Properties predicted by machine learning for known or invented materials (not first-principles results)

[ML-r2SCAN+rVV10 with HSE06 band edges] Fm-3m Pt(111) on I4/mmm Bi2O2Te(101) (remark: this method failed a lab check): electron Schottky barrier = -0.26 eV
[ML-r2SCAN+rVV10 with HSE06 band edges] I4/mmm ZrAl3(101) on F-43m BeS(110) (remark: this method failed a lab check): electron Schottky barrier = 1.38 eV
[ML-r2SCAN+rVV10 with HSE06 band edges] hexagonal AlN(11-20) with an orthorhombic Cr3C2(001) overlayer (remark: this method failed a lab check): electron Schottky barrier = 2.52 eV
[ML-r2SCAN+rVV10 with HSE06 band edges] cubic CdTe(110) with a cubic RuAl(110) overlayer (remark: this method failed a lab check): electron Schottky barrier = -0.01 eV
[ML-r2SCAN+rVV10 with HSE06 band edges] P6/mmm MgB2(0001) on Pbca ZnAs(100) (remark: this method failed a lab check): electron Schottky barrier = 0.77 eV
[ML-r2SCAN+rVV10 with HSE06 band edges] cubic RuSi(100) with a cubic ZrIr3(100) overlayer (remark: this method failed a lab check): electron Schottky barrier = 0.45 eV
[ML-r2SCAN+rVV10 with HSE06 band edges] cubic LaAlO3(110) with a tetragonal NbAs(101) overlayer (remark: this method failed a lab check): electron Schottky barrier = 0.91 eV
[ML-r2SCAN+rVV10 with HSE06 band edges] monoclinic Bi2O3(010) with a tetragonal FeNi(001) overlayer (remark: this method failed a lab check): electron Schottky barrier = 1.01 eV